Formula  Space group  Theory  Cohesive energy E_c [eV/atom]
Al9TlCdTe10S2  P-1  ML-r2SCAN  3.4
La2PdAl3  Fmmm  ML-r2SCAN  4.4
La5Sc12Zn8In10  P42/mnm  ML-r2SCAN  3.5
Al4O5  R-3  ML-r2SCAN  6.1
Ba4GeSbSe2Br5  P43  ML-r2SCAN+rVV10  4.2
Eu4Tl2O5  P-62m  ML-r2SCAN  4.9
Nb2Ti4Zn3N3  C2/c  ML-r2SCAN  5.3
Y6GaRu5  C2/m  ML-r2SCAN  5.3
CdZn3Se4  I-42m  ML-r2SCAN  2.8
BiGaHfO5  P-1  ML-r2SCAN+rVV10  5.8
LaAg5Al2  I4/mmm  ML-r2SCAN  3.4
PdGe4  Pmm2  ML-r2SCAN  3.9
RbCaHgBr5  C2/c  ML-r2SCAN+rVV10  2.9
K2Li2SnSe4  Fmm2  ML-r2SCAN+rVV10  3.3
AgZnAuSiTeSe2Pd  P21  ML-r2SCAN  3.3
Pb3(AsO3)2  R-3  ML-r2SCAN+rVV10  4.2